Surrogate-model predictions

P63/mcm Zr5Al3C(10-10) on Pnma SrZrO3(001); ML-r2SCAN+rVV10 (remark: this method failed a lab check: work of separation); interfacial work of separation 2.05 J m⁻²
platinum(100)/zinc diarsenide (100) junction; ML-r2SCAN+rVV10 (remark: this method failed a lab check: work of separation); interfacial work of separation 2.79 J m⁻²
YNi2(111)/magnesium silicide (111) junction; ML-r2SCAN+rVV10 (remark: this method failed a lab check: work of separation); interfacial work of separation 2.64 J m⁻²
AlInAs2(112) [zincblende (110)]/gallium arsenide (110) junction; ML-r2SCAN+rVV10; interfacial work of separation 1.68 J m⁻²
Pnma Ni2Ge(001) on R-3m Sb2Te2Se(0001); ML-r2SCAN+rVV10 (remark: this method failed a lab check: work of separation); interfacial work of separation 1.33 J m⁻²
dysprosium dihydride (111)/tantalum ditelluride (20-1) junction; ML-r2SCAN+rVV10; interfacial work of separation 1.36 J m⁻²
Gd2BiO2(103)/scandium phosphate (110) junction; ML-r2SCAN+rVV10 (remark: this method failed a lab check: work of separation); interfacial work of separation 0.91 J m⁻²
thallium(I) oxide (0001)/SnF3(111) junction; ML-r2SCAN+rVV10; interfacial work of separation 0.27 J m⁻²